Surrogate-model predictions

ML-estimated r2SCAN+rVV10 predicts that Pm-3n Nb3Sn(111) deposited on Pnma IrSi(010) has a work of separation of 3.94 J/m².
ML-estimated r2SCAN+rVV10 predicts that I4/mcm Ni2B(110) deposited on P21/m ZrTe3(10-1) has a work of separation of 2.34 J/m².
ML-estimated r2SCAN+rVV10 gives Pnma Pt2Ge3(001) deposited on I4/mmm TiGa3(112) a work of separation of 2.26 J/m².
ML-estimated r2SCAN+rVV10 gives P63/mmc Ru(0001) deposited on R-3 CaSnF6(01-12) (remark: this method failed a lab check: work of separation) a work of separation of 0.58 J/m².
ML-estimated r2SCAN+rVV10 gives Cmcm Fe3Al2Si4(010) deposited on F-43m NiMnSb(110) a work of separation of 2.59 J/m².
ML-estimated r2SCAN+rVV10 predicts that Im-3m Ta(100) deposited on Fm-3m KBr(100) (remark: this method failed a lab check: work of separation) has a work of separation of 0.47 J/m².
ML-estimated r2SCAN+rVV10 predicts that the Ir(111)–rutile-type SiO2(110) interface (remark: this method failed a lab check: a work of adhesion's change between two substrates) has a work of separation of 0.82 J/m².
ML-estimated r2SCAN+rVV10 predicts that Fm-3m Al(100) deposited on F-43m BAs(110) (remark: this method failed a lab check: work of separation) has a work of separation of 1.74 J/m².
ML-estimated r2SCAN+rVV10 predicts that P21/c HfO2(111) deposited on Pnma YCuS2(100) has a work of separation of 1.09 J/m².
ML-estimated r2SCAN+rVV10 predicts that Fd-3m MgCu2(100) deposited on Pnma BaCl2(100) (remark: this method failed a lab check: work of separation) has a work of separation of 0.59 J/m².
ML-estimated r2SCAN+rVV10 predicts that Fm-3m Ca(110) deposited on Pm-3m AuZn(111) has a work of separation of 2.64 J/m².
ML-estimated r2SCAN+rVV10 gives P4/mmm PdHg(110) on R-3m NaHF2(01-12) (remark: this method failed a lab check: work of separation) a work of separation of 0.25 J/m².
ML-estimated r2SCAN+rVV10 predicts that Pm-3m YZn(110) deposited on P-6m2 WC(10-10) has a work of separation of 3.5 J/m².
ML-estimated r2SCAN+rVV10 gives P42/mnm SnO2(101) deposited on P42/mnm Bi2MgO6(101) a work of separation of 1.89 J/m².
ML-estimated r2SCAN+rVV10 predicts that Pmmn Cu3Al(021) on Pm-3m BaSnO3(100) (remark: this method failed a lab check: work of separation) has a work of separation of 1.96 J/m².
ML-estimated r2SCAN+rVV10 predicts that Pa-3 CuS2(110) on Pm-3m ScPd3(100) has a work of separation of 3.14 J/m².
ML-estimated r2SCAN+rVV10 gives P-3m1 SiTe2(10-10) deposited on Pm-3m CsPbF3(110) (remark: this method failed a lab check: work of separation) a work of separation of 0.18 J/m².
ML-estimated r2SCAN+rVV10 gives Al3Sc(111) on Li2O(110) (antifluorite structure) (remark: this method failed a lab check: a work of adhesion's change between two substrates) a work of separation of 1.33 J/m².
ML-estimated r2SCAN+rVV10 gives P63/mcm Hf5Si3(10-10) deposited on Pbam Bi2Al4O9(100) (remark: this method failed a lab check: work of separation) a work of separation of 2.23 J/m².
ML-estimated r2SCAN+rVV10 gives R-3m PdCoO2(0001) deposited on P-6m2 WC(11-20) a work of separation of 5.31 J/m².
ML-estimated r2SCAN+rVV10 gives I4/mmm MoSi2(101) on P6/mmm HfB2(10-11) a work of separation of 4.66 J/m².
ML-estimated r2SCAN+rVV10 gives I4/mcm RbN3(001) deposited on P4/nmm ThOS(001) a work of separation of 0.58 J/m².
ML-estimated r2SCAN+rVV10 gives Pnma Ni2Si(101) deposited on Pnma CaH2(001) (remark: this method failed a lab check: work of separation) a work of separation of 1.54 J/m².
ML-estimated r2SCAN+rVV10 gives Fd-3m LuIr2(110) deposited on P-1 HfZrO4(001) [baddeleyite (001)] (remark: this method failed a lab check: work of separation) a work of separation of 2.05 J/m².